Surrogate-model predictions

[ML-estimated r²SCAN+rVV10] I4/mcm Ta2B(001) on Cmcm ZrSi2(010): work of separation = 5.36 J m-2
[ML-estimated r²SCAN+rVV10] orthorhombic YBO3(100) covered by cubic KHgF3(110): work of separation = 1.41 J m-2
[ML-estimated r²SCAN+rVV10] Mg(0001) on TiSi-ended Ti5Si3(0001) (Mn5Si3 structure) (remark: this method has passed no lab check, and failed one on pairs that react): work of separation = 1.81 J m-2
[ML-estimated r²SCAN+rVV10] orthorhombic CuTe(001) covered by cubic PmPo(100): work of separation = 0.8 J m-2